Q: What does ML-r2SCAN+rVV10 give for amorphous (SiO2)0.495(HfO2)0.43(Al2O3)0.075 (remark: a learned potential made the glass)?
A: The Young's modulus E is 94 GPa.

Q: What does ML-r2SCAN+rVV10 give for amorphous Si71H29 (at.%, ρ = 2.292 g/cm³) (remark: a learned potential made the glass)?
A: The Young's modulus E is 100 GPa.

Q: What does ML-r2SCAN+rVV10 give for amorphous (Nb2O5)0.628(In2O3)0.142(SnO2)0.23 (remark: a learned potential made the glass)?
A: The Young's modulus E is 79 GPa.

Task: estimate the ML-r2SCAN+rVV10 result for amorphous S50Zn50 oxide (remark: a learned potential made the glass).
Answer: Young's modulus E 52.3 GPa

Task: estimate the ML-r2SCAN+rVV10 result for amorphous Zr0.89Al0.11O0.952N0.662 (remark: a learned potential made the glass).
Answer: Young's modulus E 151 GPa

Task: estimate the ML-r2SCAN result for amorphous Fe35Co33Ba12B20 (remark: a learned potential made the glass; the modulus is about 15% above a fully relaxed glass's).
Answer: Young's modulus E 85 GPa

Q: What does ML-r2SCAN+rVV10 give for amorphous Sb51Ga8Pt7S34 (remark: a learned potential made the glass)?
A: The Young's modulus E is 32.8 GPa.

Q: What does ML-r2SCAN+rVV10 give for amorphous Ga25Sn6Te69 (remark: a learned potential made the glass)?
A: The Young's modulus E is 24.4 GPa.

Task: estimate the ML-r2SCAN+rVV10 result for amorphous Al0.53Si0.36B0.11O1.395N0.19 (remark: a learned potential made the glass).
Answer: Young's modulus E 115 GPa

Task: estimate the ML-r2SCAN+rVV10 result for amorphous In60Ta27Se3S10 (remark: a learned potential made the glass).
Answer: Young's modulus E 62 GPa

Q: What does ML-r2SCAN give for amorphous Zr43Fe36W21 (remark: a learned potential made the glass; the modulus is about 15% above a fully relaxed glass's)?
A: The Young's modulus E is 96 GPa.

Task: estimate the ML-r2SCAN+rVV10 result for amorphous Ga62In29Mo9 oxide (remark: a learned potential made the glass).
Answer: Young's modulus E 105 GPa

Q: What does ML-r2SCAN+rVV10 give for amorphous W39Te40Se21 (remark: a learned potential made the glass)?
A: The Young's modulus E is 43.4 GPa.

Task: estimate the ML-r2SCAN+rVV10 result for amorphous Ti67N33 (ρ = 2.360 g/cm³) (remark: a learned potential made the glass).
Answer: Young's modulus E 202 GPa

Q: What does ML-r2SCAN+rVV10 give for amorphous Si0.83Ba0.17O0.193N1.092 (remark: a learned potential made the glass)?
A: The Young's modulus E is 150 GPa.

Task: estimate the ML-r2SCAN+rVV10 result for amorphous Nb77Sr15Al8 oxide (remark: a learned potential made the glass).
Answer: Young's modulus E 67 GPa

Task: estimate the ML-r2SCAN+rVV10 result for amorphous In82Fe12Ge6 oxide (remark: a learned potential made the glass).
Answer: Young's modulus E 106 GPa

Task: estimate the ML-r2SCAN+rVV10 result for amorphous Ge24As24Se52 (remark: a learned potential made the glass).
Answer: Young's modulus E 19.4 GPa

Q: What does ML-r2SCAN+rVV10 give for amorphous (MgO)0.51(HfO2)0.35(ZrO2)0.14 (remark: a learned potential made the glass)?
A: The Young's modulus E is 138 GPa.

Task: estimate the ML-r2SCAN+rVV10 result for amorphous Si36C14N19H31 (at.%, ρ = 1.959 g/cm³) (remark: a learned potential made the glass).
Answer: Young's modulus E 85 GPa

Task: estimate the ML-r2SCAN+rVV10 result for amorphous (SiO2)0.79(CaO)0.21 (remark: a learned potential made the glass).
Answer: Young's modulus E 65 GPa

Q: What does ML-r2SCAN+rVV10 give for amorphous (ZrO2)0.511(TiO2)0.378(Y2O3)0.061(Lu2O3)0.05 (remark: a learned potential made the glass)?
A: The Young's modulus E is 129 GPa.

Q: What does ML-r2SCAN+rVV10 give for amorphous Ge7Sb29Te18Se46 (remark: a learned potential made the glass)?
A: The Young's modulus E is 18.5 GPa.

Q: What does ML-r2SCAN+rVV10 give for amorphous Ge6Si58Te36 (remark: a learned potential made the glass)?
A: The Young's modulus E is 43.9 GPa.